Estimated by a model fitted to DFT

* Pm-3n Nb3Sn(110) on Fm-3m Ca(111): surrogate r²SCAN+rVV10 ideal work of separation (W_sep) 2.01 J/m^2
* Ta-terminated ε-Fe2N-type Ta2N(10−11) covered by Al(001): surrogate r²SCAN+rVV10 (remark: this method has passed no lab check, and failed one on pairs that react) separation work 3.94 J/m^2
* W2B(001) deposited on NdB3O6(10-1): surrogate r²SCAN+rVV10 (remark: this method failed a lab check: work of separation) ideal work of separation (W_sep) 1.64 J/m^2
* VN(100) deposited on LuN(100): surrogate r²SCAN+rVV10 (remark: this method failed a lab check: work of separation) ideal work of separation (W_sep) 1.92 J/m^2
* LaRu2(100) deposited on cubic GaN(110): surrogate r²SCAN+rVV10 (remark: this method failed a lab check: work of separation) ideal work of separation (W_sep) 2.53 J/m^2
* TaTe4(100) deposited on Pt(110): surrogate r²SCAN+rVV10 ideal work of separation (W_sep) 1.98 J/m^2
* C40-type VSi2(0001) covered by Ni(111): surrogate r²SCAN+rVV10 (remark: this method has passed no lab check, and failed one on pairs that react) separation work 4.71 J/m^2
* AlP(100) deposited on cubic CdSe(100): surrogate r²SCAN+rVV10 ideal work of separation (W_sep) 1.06 J/m^2